Provenance: each value below was estimated by a machine-learned model emulating the named method, and none was calculated or measured. Some random noise has been added.

Q: What is the surrogate DFT-r2SCAN interfacial work of separation (both surfaces relaxed, impurity retained by the one that binds it more strongly) for an interface holding 0.83 ML of F between In(101) and rock salt-structured LiF(001) (remark: not checked against measurements)? A: 0.3 J/m2.
If you need the relaxed film-substrate work of separation for Bi(0001) bonded to MnP-structured NiSi(011) with Mn at a dose of 1.2e15 cm^-2 in between (remark: this method has passed no lab check, and failed one on pairs that react), surrogate r²SCAN+rVV10 gives 1.9 J/m2.
The surrogate DFT-r2SCAN interface segregation energy (lowest-energy interface site minus semiconductor bulk site) for an interface between Ti2AlN and Si(110) containing one H atom in an interstitial position (remark: an idealized interface) is -2.1 eV.
If surrogate DFT-HSE06 is used for the complex formed by a silicon substitutional and interstitial tungsten (Si_Ge–W_i) in α-germanium, the resulting complex binding energy for neutral defects (energy released on pairing) is about 0.3 eV.
The surrogate DFT-r2SCAN data give the interfacial work of separation for the Sb(0001)/fluorite-structured CoSi2(111) interface after the addition of an amount of Mn equivalent to 2.00 ML (remark: not checked against measurements) as about 2.3 J/m2.
We consider the Sr (fcc)/Si(100) interface with an extra Ag atom between lattice sites (remark: an idealized interface), for which the surrogate DFT-r2SCAN segregation energy (best interface site versus semiconductor bulk, negative values favour pile-up) is -3.50 eV.
For a system consisting of TiN(001) deposited over 1.4e15 atoms/cm² of C on TaN(110) (rock salt type) (remark: this method has passed no lab check, and failed one on pairs that react), the surrogate r²SCAN+rVV10 interfacial work of separation is about 1.99 J/m2.
Note that the surrogate DFT-HSE06 E_bind (energy cost of separating the pair) for neutral pair from neutral constituents for Re_Ge-Ni_i in zinc blende SiGe (an ordered alloy) is 1.6 eV.
The surrogate DFT-HSE06 data give the pairing energy for neutral pair from neutral constituents (> 0 is attractive) for P on Si's site next to S on Ge's site in zinc-blende SiGe (F-43m, an ordered alloy) as about 1.4 eV.
If you need the Eb for neutral defects (positive = bound) for Cd on Ge's site next to interstitial Ta in zinc-blende SiGe (F-43m, an ordered alloy), surrogate DFT-HSE06 gives about 1.8 eV.
Estimated neutral complex binding energy for the first-neighbour pair formed by substitutional Ga on the W site and O occupying one Se site in ML WSe2 (surrogate DFT-HSE06): 0.5 eV.
Property: segregation energy (energy change on moving the dopant from inside the semiconductor to its most stable interface site); system: the Te_Ge substitutional defect at the boundary between Ge(111) and a film of Hf3Si2 (U3Si2 type) (remark: an idealized interface); surrogate DFT-r2SCAN value: -2.4 eV.
